Surrogate-model predictions

| Crystal | Theory | Remark | Work of separation [J/m²] |
|---|---|---|---|
| TaN(100) (Fm-3m)/MnAs(10-11) (P6_3/mmc) | ML-estimated r²SCAN+rVV10 | - | 1.8 |
| Fm-3m TiN(100) on Fm-3m Ir2P(100) | ML-estimated r²SCAN+rVV10 | - | 3 |
| Zr5Te4(110) (I4/m)/CdTe(110) (F-43m) | ML-estimated r²SCAN+rVV10 | this method failed a lab check: work of separation | 0.5 |
| RuAl(100) (Pm-3m)/Cu3TaTe4(100) (P-43m) | ML-estimated r²SCAN+rVV10 | this method failed a lab check: work of separation | 2.8 |
| NbAu2(11-20) (P6/mmm)/LaAlO3(01-12) (R-3c) | ML-estimated r²SCAN+rVV10 | this method failed a lab check: work of separation | 1.7 |
| Fm-3m NbC(100) on I41/a CaWO4(001) | ML-estimated r²SCAN+rVV10 | this method failed a lab check: work of separation | 0.7 |
| Nb3Au(110) (Pm-3n)/SrO2(001) (I4/mmm) | ML-estimated r²SCAN+rVV10 | this method failed a lab check: work of separation | 6.7 |
| Fm-3m Co2MnSi(111) on Fd-3m Ge(111) | ML-estimated r²SCAN+rVV10 | this method failed a lab check: work of separation | 3.6 |
| Pm-3m TmIn3(100) on R3m NiS(11-20) | ML-estimated r²SCAN+rVV10 | - | 2.2 |
| Mg(0001)/TiAl-terminated Ti3AlN(111) interface | ML-estimated r²SCAN+rVV10 | this method has passed no lab check, and failed one on pairs that react | 2.2 |
| YCo5(0001) (P6/mmm)/Mo(111) (Im-3m) | ML-estimated r²SCAN+rVV10 | - | 4.6 |
| Li(110) (Im-3m)/Nb3Te(111) (Pm-3n) | ML-estimated r²SCAN+rVV10 | - | 1.9 |